Ca$_3$Pd$_2$Rh$_2$As$_4$ [P$\bar{3}$m1, no. 164] by ML-r²SCAN → first (lowest) plasmon energy 15 eV